Surrogate-model predictions

| compound | space group | case | functional | result |
|---|---|---|---|---|
| alpha-Al2O3 | R-3c | extra, interstitial Cu atom beside a Na_Al substitution | surrogate HSE06 | E_B (neutral) 9.99 eV |
| orthorhombic Si2N2O | - | S-on-O substitution adjacent to the N monovacancy | ML-HSE06 | energy lowering upon pairing, S_O(0) + v_N(-1) → S_O–v_N(-1) 0.97 eV |